Estimates, from a fitted model

ML-estimated unit-cell parameter a [Å]:
Ga3Os2 (P63/mmc): 3.944
Mg5AlInTe8 (F-43m, #216): 8.59
BaCo2O2 (I4/mmm, #139): 3.910
Ti0.67Sc4.33Sn3 (P63/mcm, #193): 8.70
MnBi0.18Sb1.82Te4 (R-3m, #166): 4.213
Na2WSe4 (I-42m, #121): 8.98
Sc4InCuS8 (F-43m): 10.50
MgCoSn4 (I4/mcm, #140): 7.35
GeSnO3 (R-3, #148): 4.734
HfCuGe0.95Si0.05 (I4/mmm, #139): 4.070
K2NaCoCl6 (Fm-3m): 9.78
Ba2CrVO6 (Fm-3m, #225): 7.26
Sr3AlCoS6 (R-3c): 10.88
Na2Ca2Hg3F12 (P213, #198): 7.45
Co0.145Fe3.155Ge0.9Ni0.1 (P63/mmc, #194): 5.030
Cd0.14Pb0.6231Sn0.0469Bi2.2Te4 (R-3m, #166): 4.355
Sc3Si0.3Sb0.7Sn (Pm-3m, #221): 7.39
GeS7Sb4 (P-3m1, #164): 4.621
Zn5NiP4 (Im-3m): 5.750
Eu3Sb2S8 (R-3c, #167): 9.80
Zr2Co20.9Cd0.1B6 (Fm-3m): 11.80
Al4ZnP4S (R3m, #160): 3.911
In2Pb2O7 (Fd-3m, #227): 10.82
Hf0.61Ta0.39 (Im-3m, #229): 3.563
Na0.75Cs0.25ScSe2 (R-3m, #166): 3.987
Fe2SO6 (P42/mnm, #136): 5.344
LiBaFeF6 (P-31c): 5.759
MnFe2As2(PO4)6 (R-3, #148): 9.33
Lu0.4Gd0.6AsO4 (I41/amd, #141): 7.17
Hf5FeSn3 (P63/mcm): 8.41
C2Co6La3 (Im-3m, #229): 5.060
LuTaSe2 (Fm-3m, #225): 5.031